Predictions of a model fitted to DFT for materials that may not exist.

Sr5Al10Si14O48 (P1) was studied in ML-r²SCAN, where its bulk modulus K equals 67 GPa.
InMo2S4 (C2/m) was studied in ML-r²SCAN, where its electrical resistivity at 300 K equals 139 micro-ohm cm.
YPd3Ge2 (C2/m) was studied in ML-r²SCAN, where its Drude plasma energy ħΩ_p equals 2.94 eV.
Within ML-r²SCAN, Fe21CoTe2Pd9 (I4/mmm) is found to have a modulus of elasticity in shear of 45.1 GPa.
a-Ti0.13Ge0.08B0.71H0.08 (2.343 g/cm3) was studied in ML-r²SCAN+rVV10 (remark: a learned potential made the glass), where its energy of formation from the elements equals -0.03 eV/atom.
Within ML-r²SCAN, Tl2HgHfTe4 (I-42m) is found to have a modulus of elasticity in shear of 9.2 GPa.
Pmmn RuB2(001) on P4/nmm ZrSiSe(001) was studied in ML-r²SCAN+rVV10 (remark: this method failed a lab check), where its ideal work of separation equals 1.40 J/m^2.
Within ML-r²SCAN, crystalline VC on top of HfO2 (remark: a learned potential made the glass) is found to have a work of adhesion Wad for rigid separation of 1.23 J/m^2.